Learned estimates of DFT results for real and hypothetical materials (not simulated directly):

Formula	Functional	Remark	Ec − EF at the interface [eV]
Os (0001)/Bi2Te3 monolayer contact	ML-r²SCAN+rVV10 with HSE06 band edges	this method failed a lab check	-0.68
NbC (100)/MoSi2N4 monolayer contact	ML-r²SCAN+rVV10 with HSE06 band edges	this method failed a lab check	0.05
TiN (100)/SnSe monolayer contact	ML-r²SCAN+rVV10 with HSE06 band edges	this method failed a lab check	0.09
Au (111)/α-In2Se3 monolayer (octahedral In down) contact	ML-r²SCAN+rVV10 with HSE06 band edges	this method failed a lab check	-0.43
Ti3C2Cl2/phosphorene monolayer contact	ML-r²SCAN+rVV10 with HSE06 band edges	this method failed a lab check	0.72
Cr (110)/SnO monolayer contact	ML-r²SCAN+rVV10 with HSE06 band edges	this method failed a lab check	1.68
ZrTe2/MoSi2N4 monolayer contact	ML-r²SCAN+rVV10 with HSE06 band edges	this method failed a lab check	1.37
Bi (0001)/ZrS2 monolayer contact	ML-r²SCAN+rVV10 with HSE06 band edges	this method failed a lab check	0.25